| Crystal | Space group | Method | B [GPa] |
|---|---|---|---|
| Ga$_2$Hf$_6$B | P$\bar{6}$2m, hexagonal | ML-r²SCAN | 131 |
| Ag$_2$Mg$_2$BaS$_6$ | Cmcm, orthorhombic | ML-r²SCAN | 52 |